# Approximate values from a learned model for possibly hypothetical materials (not simulated directly)

a-Hf-Ti-Ta-Si-O (cation ratio Hf:Ti:Ta:Si = 60:21:10:9); ML-r²SCAN+rVV10 (remark: a learned potential made the glass); density 7.59 g/cm³
Ti<sub>3</sub>Pt<sub>5</sub> in contact with Cd<sub>2</sub>SeTe(110); ML-DFT-r2SCAN; interface energy 0.96 J/m²